ML-r2SCAN+rVV10 with HSE06 band edges predicts that I41md NbP(001) on P63/mmc MnTe(10-12) (remark: this method failed a lab check) has an electron Schottky barrier of 0.6 eV. ML-r2SCAN+rVV10 with HSE06 band edges predicts that orthorhombic TiSi(210)/cubic HfPdSn(110) (remark: this method failed a lab check) has an electron Schottky barrier of 0.1 eV. ML-r2SCAN+rVV10 with HSE06 band edges gives tetragonal NbRu(110)/trigonal HfSe₂(0001) (remark: this method failed a lab check) an electron Schottky barrier of 0.2 eV. ML-r2SCAN+rVV10 with HSE06 band edges gives cubic Au(100)/cubic SiGe(110) (remark: this method failed a lab check) an electron Schottky barrier of 0.8 eV. ML-r2SCAN+rVV10 with HSE06 band edges predicts that hexagonal Cd(0001)/rhombohedral Ba₃Nb₂O₈(011̄2) (remark: this method failed a lab check) has an electron Schottky barrier of 2.0 eV. ML-r2SCAN+rVV10 with HSE06 band edges gives tetragonal YB₄(100)/tetragonal AgAlTe₂(101) (remark: this method failed a lab check) an electron Schottky barrier of 1.0 eV. ML-r2SCAN+rVV10 with HSE06 band edges gives cubic V(110)/monoclinic ScAl₃N₄(010) [wurtzite (11-20)] (remark: this method failed a lab check) an electron Schottky barrier of 1.8 eV. ML-r2SCAN+rVV10 with HSE06 band edges predicts that rhombohedral NiS(112̄0)/orthorhombic BaTiO₃(100) (remark: this method failed a lab check) has an electron Schottky barrier of 1.1 eV.